Estimated by a model fitted to DFT

ML-HSE06 predicts that F_{O}-Li_{Ti} in rutile (TiO2) (remark: shallow levels aren't counted) has a transition level ε(+/0) measured from the VBM of 0.34 eV.
surrogate HSE06 gives C_{Hf}-Cd_{Hf} in m-HfO2 an E_bind (energy cost of separating the pair) for C_{Hf} (q = -2) + Cd_{Hf} (q = -2) ⇌ (C_{Hf}-Cd_{Hf}) (q = -4) of -0.13 eV.
ML-HSE06 predicts that P_{Ga}-Cu_{i} in zinc-blende GaAs [F-43m] (remark: shallow levels aren't counted) has a transition level ε(3+/+) measured down from the CBM of 1.1 eV.
ML-predicted r2SCAN gives diffusion of the K_{N}-V_{N} complex in ZrN [Fm-3m] (rock-salt) a migration barrier of 3.42 eV.
estimated r2SCAN gives diffusion of interstitial N in Sc2O3 [Ia-3] (bixbyite, -1 charge state) a migration barrier of 1.51 eV.
surrogate HSE06 predicts that Sn_{Ga}-V_{Ga} in CuAu-type InGaAs2 (chemically ordered alloy) has an E_bind (energy cost of separating the pair) for Sn_{Ga} (q = +1) + V_{Ga} (q = -2) ⇌ (Sn_{Ga}-V_{Ga}) (q = -1) of 0.64 eV.
ML-HSE06 predicts that Sr_{Hf}-W_{Hf} in HfZrO4 [Pc] (chemically ordered alloy) (remark: shallow levels aren't counted) has a transition level ε(2+/0) measured from the VBM of 0.9 eV.
surrogate HSE06 predicts that Na_{Ga}-Ni_{i} in beta-Ga2O3 [C2/m] (remark: shallow levels aren't counted) has a transition level ε(+/0) measured from the VBM of 0.79 eV.
ML-HSE06 predicts that Co_{i}-Si_{i} in 4H-SiC has an E_bind (energy cost of separating the pair) for Co_{i} (q = +1) + Si_{i} (q = 0) ⇌ (Co_{i}-Si_{i}) (q = +1) of 1.53 eV.
ML-predicted HSE06 predicts that Cl migration by the vacancy mechanism in Y2O3 [Ia-3] (bixbyite, on O's site, paired with a vacancy of O, charge -1) has a migration barrier of 3.17 eV.
ML-HSE06 predicts that Zr_{Si}-Na_{i} in beta-Si3N4 [P63/m] (remark: shallow levels aren't counted) has a transition level ε(-/3-) measured from the VBM of 5.7 eV.
estimated r2SCAN gives diffusion of interstitial Pd in ZnSe [F-43m] (zinc-blende, +2 charge state) a migration barrier of 0.65 eV.
estimated HSE06 predicts that Ga_{O}-La_{Zr} in monoclinic ZrO2 [P21/c] has an E_bind (energy cost of separating the pair) for Fermi level in the middle of the gap of 1.16 eV.
ML-predicted HSE06 gives B on La's site next to In on La's site in rhombohedral LaAlO3 [R-3c] an E_bind (energy cost of separating the pair) for B_{La} (q = +2) + In_{La} (q = +1) ⇌ (B_{La}-In_{La}) (q = +3) of 0.37 eV.
ML-estimated HSE06 predicts that N_{O}-Zr_{Sn} in rutile SnO2 [P42/mnm] has an E_bind (energy cost of separating the pair) for neutral pair from neutral constituents of -0.21 eV.
surrogate HSE06 gives C on O's site next to interstitial Cu in wurtzite ZnO [P63mc] an E_bind (energy cost of separating the pair) for neutral pair from neutral constituents of 1.74 eV.
ML-estimated r2SCAN gives diffusion of interstitial Ar in Cu2O [Pn-3m] (cuprite, neutral) a migration barrier of 0.56 eV.
ML-estimated HSE06 predicts that As_{S}-Be_{Mo} in molybdenite (MoS2) [P63/mmc] has an E_bind (energy cost of separating the pair) for As_{S} (q = 0) + Be_{Mo} (q = 0) ⇌ (As_{S}-Be_{Mo}) (q = 0) of 1.36 eV.
ML-predicted HSE06 predicts that Sn_{Al}-Sn_{Al} in sapphire (Al2O3) (remark: shallow levels aren't counted) has a transition level ε(0/2-) measured from the VBM of 6.24 eV.
ML-HSE06 predicts that Ga_{Al}-W_{Al} in wurtzite AlN [P63mc] has an E_bind (energy cost of separating the pair) for Ga_{Al} (q = 0) + W_{Al} (q = -1) ⇌ (Ga_{Al}-W_{Al}) (q = -1) of 0 eV.
estimated HSE06 predicts that diffusion of interstitial Cu in SiO2 [P3221] (α-quartz, -1 charge state) has a migration barrier of 0.19 eV.
ML-predicted HSE06 gives diffusion of interstitial Pd in BAs [F-43m] (zinc-blende, neutral) a migration barrier of 1.07 eV.
ML-estimated r2SCAN predicts that diffusion of interstitial Ga in ZrSiO4 [I41/amd] (zircon-type, -1 charge state) has a migration barrier of 0.46 eV.
surrogate HSE06 predicts that B_{C}-Cr_{i} in cubic diamond (C) (remark: shallow levels aren't counted) has a transition level ε(+/0) measured from the VBM of 3.09 eV.
surrogate HSE06 predicts that diffusion of interstitial P in ZnTe [F-43m] (zinc-blende, neutral) has a migration barrier of 0.63 eV.
ML-estimated r2SCAN predicts that diffusion of the O_{Au}-V_{Au} complex in Au [Fm-3m] (fcc) has a migration barrier of 0.44 eV.
ML-HSE06 predicts that Na_{In}-N_{i} in bixbyite In2O3 [Ia-3] has an E_bind (energy cost of separating the pair) for Fermi level in the middle of the gap of 2.7 eV.
estimated HSE06 gives P_{Ge}-Te_{Ge} in diamond-cubic Ge an E_bind (energy cost of separating the pair) for P_{Ge} (q = +1) + Te_{Ge} (q = +2) + e⁻ ⇌ (P_{Ge}-Te_{Ge}) (q = +2) of -0.26 eV.
ML-predicted HSE06 gives C_{O}-Cr_{i} in Si2N2O [Cmc21] (remark: shallow levels aren't counted) a transition level ε(0/-) measured from the VBM of 3.97 eV.
surrogate HSE06 predicts that Cd_{B}-In_{B} in c-BN has an E_bind (energy cost of separating the pair) for Cd_{B} (q = -1) + In_{B} (q = 0) ⇌ (Cd_{B}-In_{B}) (q = -1) of -0.39 eV.
surrogate HSE06 gives C_{O}-Si_{Ge} in rutile GeO2 an E_bind (energy cost of separating the pair) for C_{O} (q = +2) + Si_{Ge} (q = 0) ⇌ (C_{O}-Si_{Ge}) (q = +2) of 0.39 eV.
surrogate HSE06 gives Si_{O}-Be_{i} in alpha-BeO (remark: shallow levels aren't counted) a transition level ε(4+/2+) measured from the VBM of 1.65 eV.